Source of all values: a machine-learned model estimating the named method's output, not calculations or measurements. Some random noise has been added.

Property: complex binding energy (positive = bound) for neutral pair from neutral constituents; system: O on Si's site next to interstitial Nb in zinc-blende SiGe (F-43m, an ordered alloy); estimated hybrid DFT (HSE06) value: 2.6 eV.
In this work, the complex binding energy (neutral defects, > 0 is attractive) for H at the Si position paired with Pd at the Si position in zincblende SiGe (long-range-ordered alloy) at the estimated hybrid DFT (HSE06) level is 1.4 eV.
What does estimated DFT (r2SCAN) give for the relaxed separation work (lower of the values for leaving the impurity on the film or on the substrate) of Ag(111) on baddeleyite-type HfO2(111) with Cl impurities at 8.2e14 cm⁻² between them (remark: not checked against measurements)? about 0.17 J m-2.
In estimated DFT (r2SCAN), the segregation energy (final minus initial energy as the dopant leaves the semiconductor interior for the best interface site) associated with Mg substituting for Si at the plane of contact between SrSi and Si(110) (remark: an idealized interface) is -2.74 eV.
If estimated DFT (r2SCAN) is used for Y(0001) on Ta-terminated Ta2B(001) with a sheet density of 9.7e14 H atoms per cm² between them (remark: not checked against measurements), the resulting relaxed separation work is 2.4 J m-2.
In the case of Na2O(111) covered first with 7.7 O atoms per square nanometre and then with Cr(110) (remark: not checked against measurements), the relaxed film-substrate work of separation from estimated DFT (r2SCAN) is 0.4 J m-2.
Question: For one Al atom in an interstitial position sitting between the PtSn2 film and the Si(001) surface (remark: an idealized interface), what is the dopant segregation energy (positive if the dopant prefers the semiconductor interior to every interface site) in estimated DFT (r2SCAN)? Answer: -2.8 eV.
Going by estimated hybrid DFT (HSE06), the association energy (neutral defects, > 0 is attractive) for Nb on W's site next to interstitial Cu in 2H-WS2 (P63/mmc) should be 1.7 eV.
The binding energy (energy cost of separating the pair) for neutral pair from neutral constituents for an Au–Ca defect pair (Au_W–Ca_W) in 2H-tungsten(IV) selenide (No. 194), according to estimated hybrid DFT (HSE06), is 0.9 eV.
